formula  symmetry  case  method  remark  result
amorphous silicon boron germanium oxide (B/(Si+B+Ge) = 0.39, Ge/(Si+B+Ge) = 0.07)  -  -  ML-r²SCAN with HSE06's shift  a learned potential made the glass; this method failed a lab check  estimated Tauc optical gap 6.95 eV
a-SiSrON (28.5 at.% Si, 11.6 at.% Sr, 42.5 at.% O and 17.4 at.% N)  -  -  ML-r2SCAN meta-GGA  a learned potential made the glass  formation energy -2.46 eV atom⁻¹
SrHf3O8  Iba2  (110) surface, from the bulk band edges  ML-HSE06 hybrid DFT  -  ionization potential (IP) 6.32 eV
amorphous SiO2/HfO2 stack with an oxide layer whose cations are 50% lithium and 50% tin  -  -  ML-r2SCAN meta-GGA  a learned potential made the glass; this method failed a lab check; the HfO2 is largely crystalline  ΔVt -0.470 V
CoSi2(111) [Fm-3m]/LiH(100) [Fm-3m] contact  -  -  ML-r²SCAN+rVV10 with HSE06 band edges  this method failed a lab check  n-type SBH 1.63 eV
a-Sn-Si-S (26 at.% Si and 17 at.% S, balance Sn)  -  -  ML-r²SCAN+rVV10  a learned potential made the glass  Young's modulus (Y) 54 GPa
Al2NbPd  P4/mmm  (100)-oriented surface  ML-r2SCAN meta-GGA  -  vacuum work function 4.20 eV
β-Al1.25In0.5Ga0.25O3/β-Al0.25In0.5Ga1.25O3 grown on β-Ga2O3(010)  -  -  an ML model of a dielectric-dependent hybrid+SOC  this method failed a lab check  band offset VBM(β-Al1.25In0.5Ga0.25O3) − VBM(β-Al0.25In0.5Ga1.25O3) -0.28 eV